Ca4Mg2Cd3As6 (space group P212121), (012) surface, from the bulk band edges / ML-HSE06 hybrid DFT / electron affinity χ 2.6 eV
silicon(IV) oxide (SiO₂) (space group Pnma), (101) surface, from the bulk band edges / ML-r2SCAN meta-GGA / electron affinity χ 2.7 eV
Ba3Sc(CO3)F7 (space group Cmcm), (112) surface, from the bulk band edges / ML-HSE06 hybrid DFT / electron affinity χ 0.6 eV
silver(I) dicyanamide (AgC₂N₃) (space group Pnma), (010) surface, from the bulk band edges / ML-r²SCAN+rVV10 / electron affinity χ 2.6 eV
MgZr₂O₅ (space group Cmcm), (010) surface, from the bulk band edges / ML-HSE06 hybrid DFT / electron affinity χ 1.9 eV
Cs3Sr2PaS6 (space group C2/m), (001) surface, from the bulk band edges / ML-HSE06 hybrid DFT / electron affinity χ 0.0 eV
YBi₃(AsO₄)₄ (space group P-4), (111) surface, from the bulk band edges / ML-r2SCAN meta-GGA / electron affinity χ 3.4 eV
LuScO2I2 (space group Pmm2), (001) surface, from the bulk band edges / ML-HSE06 hybrid DFT / electron affinity χ 3.3 eV
SrHfScAs₃S₉ (space group R3m), (01-12) surface, from the bulk band edges / ML-r2SCAN meta-GGA / electron affinity χ 4.0 eV
Rb₂Al₂O(NbO₄)₂ (space group P-1), (1-10) surface, from the bulk band edges / ML-r2SCAN meta-GGA / electron affinity χ 2.1 eV
AuSiB6 (space group Cmce), (001) surface, from the bulk band edges / ML-r2SCAN meta-GGA / electron affinity χ 4.2 eV
CsNa₂BSe₃ (space group Pmmn), (100) surface, from the bulk band edges / ML-r²SCAN+rVV10 / electron affinity χ 1.8 eV
distrontium magnesium disilicate (Sr₂MgSi₂O₇) (space group P-42₁m), (100) surface, from the bulk band edges / ML-r2SCAN meta-GGA / electron affinity χ 2.2 eV
CrHfO₃ (space group P2₁/c), (101) surface, from the bulk band edges / ML-r2SCAN meta-GGA / electron affinity χ 2.8 eV
magnesium silicon nitride (MgSiN₂) (space group Pna2₁), (100) surface, from the bulk band edges / ML-HSE06 hybrid DFT / electron affinity χ 0.7 eV
Sr2HfO4 (space group C2), (001) surface, from the bulk band edges / ML-r2SCAN meta-GGA / electron affinity χ 0.2 eV
barium zirconium oxide (BaZrO₃) (space group Pm-3m), (110) surface, from the bulk band edges / ML-HSE06 hybrid DFT / electron affinity χ 2.3 eV
BaTiSb₂ (space group P4/nmm), (201) surface, from the bulk band edges / ML-r2SCAN meta-GGA / electron affinity χ 3.6 eV
BaReN₃ (space group C2/c), (10-1) surface, from the bulk band edges / ML-HSE06 hybrid DFT / electron affinity χ 2.5 eV
ScO₃ (space group Imm2), (112) surface, from the bulk band edges / ML-HSE06 hybrid DFT / electron affinity χ 3.2 eV
Rb₂VO₄ (space group Pnma), (100) surface, from the bulk band edges / ML-r2SCAN meta-GGA / electron affinity χ 2.7 eV
SrAl₂Ge₂O₈ (space group P-3), (11-20) surface, from the bulk band edges / ML-HSE06 hybrid DFT / electron affinity χ 3.0 eV
Ga₂BiSe₅ (space group C2/c), (110) surface, from the bulk band edges / ML-r²SCAN+rVV10 / electron affinity χ 4.7 eV
Ca₃CuSiO₆ (space group C2/c), (110) surface, from the bulk band edges / ML-HSE06 hybrid DFT / electron affinity χ 1.6 eV
AgGeAsS₃ (space group Cc), (010) surface, from the bulk band edges / ML-HSE06 hybrid DFT / electron affinity χ 3.9 eV
NaNH2 (space group P21/m), (010) surface, from the bulk band edges / ML-HSE06 hybrid DFT / electron affinity χ 1.1 eV
AlOF (space group Cc), (010) surface, from the bulk band edges / ML-HSE06 hybrid DFT / electron affinity χ 3.2 eV
Fe2Pt2O7 (space group Fd-3m), (110) surface, from the bulk band edges / ML-r2SCAN meta-GGA / electron affinity χ 4.7 eV
Ag₂₃SbBAs₇S₃₂ (space group Cm), (010) surface, from the bulk band edges / ML-r2SCAN meta-GGA / electron affinity χ 4.8 eV
hafnium titanate (HfTiO₄) (space group I4₁/a), (001) surface, from the bulk band edges / ML-HSE06 hybrid DFT / electron affinity χ 3.7 eV
LiY₂Fe₆Ag₄S₁₃ (space group P2/m), (001) surface, from the bulk band edges / ML-HSE06 hybrid DFT / electron affinity χ 4.6 eV
Ge₃O₄ (space group P-1), (001) surface, from the bulk band edges / ML-r2SCAN meta-GGA / electron affinity χ 2.9 eV